According to ML-hybrid DFT (HSE06), a nickel-on-lithium substitution in monoclinic MoLiRbO$_4$ (#9) (remark: further charges may be stable) has a trap level E$_t$ − E$_v$ (1+/0) of 4.2 eV.